Approximate values: calculated results with some random noise added.

In this work, the (-2/-3) charge transition level below the CBM for Si on Ge's site next to a vacancy of Ge in diamond-cubic Ge (Fd-3m) at the approximate HSE06 level is about 0.2 eV.
If you need the (+1/-1) charge transition level below the CBM for Be incorporated on the Ga sublattice next to Mg incorporated on the Ga sublattice in GaN (remark: the host may rearrange around Be_Ga–Mg_Ga(+1)), approximate HSE06 gives about 2.93 eV.
The approximate HSE06 result for the (+3/+2) charge transition level below the CBM of a C-on-Si antisite next to a N interstitial in 4H-SiC (P63mc, #186) (remark: the host may rearrange around C_Si–N_i(+3); C_Si–N_i(+2) can rearrange into a lower defect; the host may rearrange around C_Si–N_i(+2); C_Si–N_i can rearrange into a lower defect) is about 2.45 eV.
If approximate HSE06 is used for an oxygen–silicon divacancy in Si2N2O (Cmc21, #36) (remark: v_O–v_Si(-3) may not be converged; v_O–v_Si(-4) may not be converged), the resulting (-3/-4) charge transition level below the CBM is about 1.00 eV.
The approximate HSE06 number for the (0/-1) charge transition level below the CBM of C incorporated on the N sublattice next to Ge incorporated on the Si sublattice in β-Si3N4 (P63/m, #176) is about 3.06 eV.
The table lists the approximate HSE06 (+2/+1) charge transition level below the CBM for Al incorporated on the Ga sublattice next to a F interstitial in ZnGaInO4 (P2/m, #10, alloy with ordered site occupancy) (remark: Al_Ga–F_i(+1) can rearrange into a lower defect; Al_Ga–F_i can rearrange into a lower defect) as 2.8 eV.
The approximate HSE06 functional places the (-1/-3) charge transition level below the CBM for Mg incorporated on the Hf sublattice next to a Cu interstitial in baddeleyite-type HfO2 at 0.57 eV.
[approximate HSE06] The (0/-1) charge transition level below the CBM for a substitutional As impurity next to a substitutional C impurity in Si is about 0.43 eV.
This section concerns O incorporated on the F sublattice next to a missing F atom in fluorite CaF2, whose (0/-1) charge transition level below the CBM in approximate HSE06 is about 1.3 eV.
For N incorporated on the O sublattice next to Sc incorporated on the Zr sublattice in monoclinic ZrO2 (P21/c, #14), the approximate HSE06 (+1/-2) charge transition level below the CBM is 3.19 eV.
For Sr incorporated on the La sublattice next to a missing Al atom in rhombohedral AlLaO3 (remark: the host may rearrange around Sr_La–v_Al(+1); a lower state of Sr_La–v_Al(+1) may be missing; the host may rearrange around Sr_La–v_Al(0)), the donor ionization energy (+1/0) expected from approximate HSE06 is about 4.48 eV.
The entry for N incorporated on the O sublattice next to Si incorporated on the Hf sublattice in ferroelectric orthorhombic HfO2 (remark: N_O–Si_Hf(+4) has rearranged away from the named sites) records the approximate HSE06 (+4/+3) charge transition level below the CBM as about 4.4 eV.
Approximate HSE06 (-1/-2) charge transition level below the CBM for Ta incorporated on the Mo sublattice next to a missing S atom in molybdenite (MoS2) (P63/mmc, #194): about 0.1 eV.
